Approximate values from a learned model for known or invented materials (not first-principles results)

Compound	Theory	Remark	Band offset CBM(insulator) − CBM(semiconductor) [eV]
InGaAs2 with an amorphous La0.5Ti0.5O1.07N0.46 overlayer	ML-r2SCAN with hybrid band edges	a learned potential made the glass; this method failed a lab check	1.93
4H-SiC with an amorphous Ga0.6Be0.4O1.3 overlayer	ML-r2SCAN with hybrid band edges	a learned potential made the glass; this method failed a lab check	-0.29